crystal; symmetry; functional; imaginary dielectric function ε2 (interband only) at 2 eV
Pd4SbAs3; Imm2, #44; ML-r²SCAN; 18.9
Sr2Pd4Pt3Sn; P-4m2; ML-r²SCAN; 17.4
Eu3Ru2; I4/mmm; ML-r²SCAN+rVV10; 16.6
IrRh5Cr2; Amm2, #38; ML-r²SCAN; 38.6
LaIn2Sb3Pd9Pt12; C2/m, #12; ML-r²SCAN; 22.8
Zn4Cu3Rh2; C2/m, #12; ML-r²SCAN; 15.3
NbSrS2; R-3m; ML-r²SCAN; 7.7
UTcHf2C4; P2/m, #10; ML-r²SCAN; 16.5
La2Co2Zn; Immm; ML-r²SCAN; 24.7
BaSr2Bi2Ni2; Immm; ML-r²SCAN; 11.2
La2Ni3Al9; Cmcm; ML-r²SCAN; 29.8
PtPd2Sc3; P4/mmm, #123; ML-r²SCAN; 5.47
PdCu2O3; P42/mmc, #131; ML-r²SCAN+U; 4.88
Bi2Sc4SbSe; P2/m, #10; ML-r²SCAN+rVV10; 12.8
AlGa2Ag8; C2/m, #12; ML-r²SCAN; 12.1
Cd2Cr6Y5N6; I4/mmm, #139; ML-r²SCAN; 13.4
Si3Co4Zn; R-3m; ML-r²SCAN; 15.4
Ni2In4SiAl; P4/mmm; ML-r²SCAN; 30.9
RhPd5Zn2Zr12Ca4; R3, #146; ML-r²SCAN; 19.2
AlNb2B2; Cmmm, #65; ML-r²SCAN; 16.9
Mn3Pd12Zr; P4/mmm, #123; ML-r²SCAN; 26.1
SnNi2Tm2; P4/mbm, #127; ML-r²SCAN; 18.3
CoPd3Ca2As4; P-4m2, #115; ML-r²SCAN; 10.3
GaNiCo2; P4/mmm, #123; ML-r²SCAN; 20.5
BiGaInAu3; P21/m, #11; ML-r²SCAN; 21.0
Ga2ZnSc3; P4/mmm, #123; ML-r²SCAN; 26.2
SrGe5; Imma; ML-r²SCAN; 24.7
Pd5LaAs; P4/mmm, #123; ML-r²SCAN; 21.6
Ir4CaSi2; P-4m2, #115; ML-r²SCAN; 21.3
Cu4IrY5; P4/mmm, #123; ML-r²SCAN; 7.5
ZnZrIr; R3m; ML-r²SCAN; 17.4
CaSbP4Rh10; R-3m, #166; ML-r²SCAN; 22.1